To the reader: each result here is what a machine-learned model estimates the named functional would give, not a calculation or measurement. Some random noise has been added.

Modelling Pd(001) on polar orthorhombic hafnia-structured ZrO2(110) with 1/3 ML of C where the two meet (remark: not checked against measurements) with estimated r²SCAN, one finds that the relaxed adhesion energy (work per area to split the interface, minimized over which surface keeps the impurity) is 1.1 J m⁻².
Entry for Au(111) deposited over Si impurities at 3.1e14 cm⁻² on Ti-terminated PbTiO3(100) (remark: this method failed a lab check: a work of adhesion's change between two substrates): estimated r²SCAN+rVV10 interfacial work of separation = 1.4 J m⁻².
The estimated r²SCAN number for the relaxed film-substrate work of separation of the In(101)/polar orthorhombic hafnia-structured HfO2(100) junction incorporating F at an areal density of 10.5 nm^-2 (remark: not checked against measurements) is 2.1 J m⁻².
We report the estimated r²SCAN relaxed separation work for W(110) on β-gallia-structured Ga2O3(100) with an amount of B equivalent to 0.60 ML where the two meet (remark: not checked against measurements) as 0.6 J m⁻².
Next is an overlayer of Au(111) on C49-structured TiSi2(111) with 1 ML of S at the buried interface (remark: not checked against measurements), where estimated r²SCAN puts the relaxed separation energy per unit area at 0.6 J m⁻².
The relaxed film-substrate work of separation for Tl(0001) deposited over 12.8 atoms/nm² of H on LiTaO3(10-10) (remark: not checked against measurements), according to estimated r²SCAN, is 0.0 J m⁻².
